# Machine-learning estimates for materials that may not exist

ML-r2SCAN meta-GGA gives tetragonal Rh3PIn2 (P4/mmm) a CIE 1976 lightness of 75.5.

ML-r2SCAN meta-GGA gives hexagonal Ba2LaGa6 (P6/mmm) a CIE 1976 lightness of 67.8.

ML-r2SCAN meta-GGA gives rhombohedral TaCu10Si6Sn (R-3m) a CIE 1976 lightness of 82.7.

ML-r2SCAN meta-GGA gives trigonal Sr3Si2P4Rh6 (P-31m) a CIE 1976 lightness of 73.9.

ML-r2SCAN meta-GGA predicts that rhombohedral SrZnSn5 (R3m) has a CIE 1976 lightness of 84.8.

ML-r2SCAN meta-GGA gives rhombohedral Ti8H3ON4 (R-3m) a CIE 1976 lightness of 82.0.

ML-r2SCAN meta-GGA predicts that tetragonal NbPd4Pt4 (I4/mmm) has a CIE 1976 lightness of 84.5.

ML-r2SCAN meta-GGA gives Ca6AlAsRh2 (P1) a CIE 1976 lightness of 72.8.

ML-r2SCAN meta-GGA gives orthorhombic Sr15Ca20Sb2Pd3 (Pmm2) a CIE 1976 lightness of 82.0.

ML-r2SCAN meta-GGA gives monoclinic Sr2ZnSi2 (C2/m) a CIE 1976 lightness of 72.1.

ML-r2SCAN meta-GGA predicts that tetragonal MnRuCu2 (P4mm) has a CIE 1976 lightness of 83.1.

ML-r2SCAN meta-GGA predicts that La2Pd4AuAs3 (P-4m2) has a CIE 1976 lightness of 73.1.